amorphous Si87Ba4B5Al4 oxynitride with 41% N; ML-r2SCAN with HSE06's shift (remark: a learned potential made the glass; this method failed a lab check); estimated optical band gap Eg from the Tauc plot 5.21 eV